Approximate values: calculated results with some random noise added.

Modelling the N-vacancy pair (N_O–V_O) in monoclinic zirconium dioxide with approximate DFT-HSE06, one finds that the binding energy (positive if they attract) (N_O(+2) + v_O(+2) → N_O–v_O(+4)) is about -0.2 eV.
Note on Pna21 CdP2(100) on Ia-3 Y2O3(110): conduction offset (film less substrate) with approximate r2SCAN+rVV10 with HSE06 band edges is about -1.34 eV.
Our approximate DFT-HSE06 estimate of the partition energy (inside In0.5Ga0.5As less inside InP) for the Sn-for-Ga or Sn-for-In substitution at the heterointerface of In0.5Ga0.5As on (001)-oriented InP (1.43×10¹⁴ cm⁻²) is -0.15 eV.
Evaluating the shift of the electron barrier for sample 1 of the contact of amorphous Ti0.50Ge0.50 on germanium with Ge replaced by Sn at plane 2, site 2 (4 Ge neighbours) with approximate r2SCAN (VASP, unrelaxed) gives about 0.0 eV.
The segregation energy (from the interior of Si0.5Ge0.5) obtained with approximate DFT-HSE06 for interstitial Li at the Si0.5Ge0.5/Si(111) interface (1.95×10¹⁴ cm⁻²) (remark: the alloy is an ordered stand-in) is 0.0 eV.
For P4/nmm BiOF(001) on P21 HfZrO4(001) [ferroelectric hafnia (100)], we find the approximate r2SCAN+rVV10 with HSE06 band edges conduction offset (film less substrate) to be -1.5 eV.
At the approximate DFT-HSE06 level, the binding energy (positive if they attract) (Fermi level at mid-gap) for the Lu-vacancy pair (Lu_Hf–V_O) in monoclinic hafnia is 0.81 eV.
For the segregation energy from the bulk for B for Si in plane 5 (site 1, with 4 Si as neighbours) at a contact of amorphous Ti0.50Si0.50 on Si, sample 26, the approximate r2SCAN (VASP, relaxed, k points: 4) value is about -0.36 eV.
We consider In0.25Ga0.75As on (001) GaAs with Bi substitution for As at the interface (0.78×10¹⁴ cm⁻²), for which the approximate DFT-r2SCAN shift of the band offsets (In0.25Ga0.75As less GaAs) is -0.01 eV.
The approximate DFT-r2SCAN value of the lowest energy found relative to the nearest pair (charge +2, 3.69 Å apart) for the F-F pair (F_O–F_O) in θ-aluminum oxide is about 0.0 eV.
With the approximate DFT-r2SCAN functional, the migration barrier (in all three dimensions) for vacancy-mediated In diffusion on the Zr sublattice in rock-salt zirconium nitride works out to 4.1 eV.
With the approximate DFT-r2SCAN functional, the shift of the band offsets (Ge less Si0.25Ge0.75) for C substituting for Ge or Si at the interface of Ge grown on Si0.25Ge0.75(001) (0.79×10¹⁴ cm⁻²) (remark: the alloy is an ordered stand-in) works out to 0.00 eV.
Checked the approximate DFT-r2SCAN segregation energy (from the interior of In0.5Ga0.5P) for Mn in place of Al, Ga or In at the interface of In0.5Al0.5P on In0.5Ga0.5P(001) (1.55×10¹⁴ per cm²) and got 0.1 eV.
The approximate DFT-r2SCAN number for the free energy of segregation to grain boundaries of Mo alloyed with Cu (T = 400 K) is -1.0 eV.
In approximate DFT-r2SCAN, the unrelaxed work of separation associated with crystalline MoWN2 on a-HfSiO4, with 2 O/nm² at the interface (remark: a learned potential made the glass) is about 1.15 J/m².
The value we adopt for the approximate HSE06 with spin–orbit coupling electron barrier from the first layer into the second of the junction between CdSe and Hg0.375Mg0.625Se grown on GaSb(001) is about 0.0 eV.
The predicted electron barrier from the first layer into the second for AlAs0.875P0.125/In0.625Al0.375As0.375P0.625 on GaAs(001), using approximate HSE06 with spin–orbit coupling, is 0.11 eV.
Applied to the Nb2CS2–1L ZrSe2 interface, approximate r2SCAN+rVV10 gives the unrelaxed work of separation as 0.65 J/m².
